These calculated values have been blurred a little, so none is exact

{"compound": "BN", "space_group": "F-43m", "system": "empty B lattice site in the first coordination shell of the O_N substitutional defect", "method": "approximate HSE06", "complex binding energy for total charge 0 [eV]": 3.23}